Machine-learning estimates, not calculations

Task: estimate the ML-predicted r²SCAN+rVV10 result for F-43m InP(110) on Fd-3m C(111).
Answer: work of separation 2.21 J/m2

Task: estimate the ML-predicted r²SCAN+rVV10 result for TiRu(111)/HfW2(100).
Answer: work of separation 5.11 J/m2